a Ru (0001) coating on Sr-terminated orthorhombic perovskite-structured SrSnO₃ (010) was studied in ML-r2SCAN+rVV10 (remark: this method failed a lab check), where its interfacial cleavage energy equals 0.96 J/m^2.
Within ML-r2SCAN+rVV10, quasi-harmonic to first order, B₃Cd₂W₂ (No. 164) is found to have an average linear CTE at 300 K (r2SCAN) of 9.5 ×10⁻⁶ K⁻¹.
Cr12Ni2Ru6C3N (P21/m) was studied in ML-DFT (r2SCAN), where its rigidity modulus equals 130 GPa.
The (10-10) surface of NbF (P63/mmc) was studied in ML-DFT (PBEsol), where its work function Φ equals 4.06 eV.